Estimates, from a fitted model

For each compound: ML-estimated volume per atom [Å³]; ML-estimated Young's modulus [GPa]; ML-estimated bulk modulus [gigapascals]; ML-estimated thermal conductivity λ [W/(m K)]
B₁₁H₂CBr₁₁ | 20.9, 16, 12.8, 1.61
MnGaI5 | 39.3, 19, 13.4, 0.78
CsV₄Se₈ | 24.0, 36, 28.9, 0.93
SrFeC4N7 | 13.58, 66, 57, 3.78
Mo₀.₆₁Ta₀.₃₉S₂ | 18.26, 90, 57, 14.8
Ag₃Nb₂AsTe₀.₁Se₁₀.₉ | 24.4, 37, 29.2, 0.64
Y3GaN | 21.1, 170, 97, 21.2
Mn(ScO₂)₂ | 12.14, 170, 172, 7.3